Please note that all values here are machine-learned estimates of the indicated method's results, not actual calculations or measurements. Some random noise has been added.

Going by ML-r²SCAN, the solute segregation energy (energy with the dopant at its preferred interface site less that with it in the semiconductor) for one tellurium atom in place of a host Si atom at the SiGe(001) face beneath a layer of a-Hf$_{0.7}$Al$_{0.3}$O$_{1.59}$N$_{0.18}$ (remark: an idealized interface; a learned potential made the glass) should be -1.3 eV.
The ML-HSE06 binding energy of the complex for neutral defects (isolated defects minus complex) for manganese at an interstitial site neighboring boron substituting for zirconium (Mn$_{i}$–B$_{Zr}$) in monoclinic ZrO$_{2}$ is 5.35 eV.
The ML-HSE06 number for the binding energy of the complex (positive if bound) for neutral defects of Hf on Si's site next to vanadium on Ge's site in zinc-blende SiGe (F-43m, an ordered alloy) is 2.1 eV.
Turning to the nearest-neighbour configuration of the copper adatom and one cobalt atom adsorbed on the sheet in ML WS$_2$, the ML-HSE06 binding energy (cost of moving the two defects far apart, all species neutral) amounts to about 1.1 eV.
[ML-r²SCAN] The segregation energy (negative when the best interface site is more stable than a site inside the semiconductor) for the molybdenum interstitial at the Ni$_3$B/Si(110) interface (remark: an idealized interface) is about -3.1 eV.
In ML-HSE06, the interstitial trapping energy associated with an extra cobalt atom between lattice sites bound to the dopant-decorated vacancy In4V in diamond cubic elemental silicon (Fd-3m) (remark: all defects neutral) is 1.71 eV.
The ML-HSE06 functional places the E_b (neutral pair from neutral constituents, positive means attraction) for a defect pair of a Ge vacancy and substitutional Cr on the Si site in zinc-blende Si0.5Ge0.5 (alloy in an ordered configuration) at about 1.8 eV.
We consider a substitutional zinc dopant complexed with molybdenum at an interstitial site in diamond cubic Si, for which the ML-HSE06 complex binding energy (positive = bound) for neutral defects is 2.35 eV.
As for a complex of interstitial tantalum and interstitial iron in cubic Y₂O₃, the complex binding energy (isolated defects minus complex) for neutral defects with ML-HSE06 comes out at 2.4 eV.
